Surrogate-model predictions

PtTe(0001)/Ca3PN(100) / ML-predicted r²SCAN+rVV10 (remark: this method failed a lab check: work of separation) / ideal work of separation 0.95 J/m^2
Pm-3m ScPt3(100) on Pm-3m ScRh3(111) / ML-predicted r²SCAN+rVV10 / ideal work of separation 3.94 J/m^2
Mo(110)/LiO(11-20) / ML-predicted r²SCAN+rVV10 (remark: this method failed a lab check: work of separation) / ideal work of separation 5.25 J/m^2
Fe2B(001)/NaF(100) / ML-predicted r²SCAN+rVV10 (remark: this method failed a lab check: work of separation) / ideal work of separation 0.34 J/m^2
YCu5(0001)/GaSb(100) / ML-predicted r²SCAN+rVV10 (remark: this method failed a lab check: work of separation) / ideal work of separation 2.03 J/m^2
Pd2B(110)/BiO2(100) / ML-predicted r²SCAN+rVV10 (remark: this method failed a lab check: work of separation) / ideal work of separation 1.08 J/m^2
Cu(110)/CdZnTe2(100) [zincblende (110)] / ML-predicted r²SCAN+rVV10 (remark: this method failed a lab check: work of separation) / ideal work of separation 1.56 J/m^2
Ta3B2(111)/LuIr2(111) / ML-predicted r²SCAN+rVV10 / ideal work of separation 5.42 J/m^2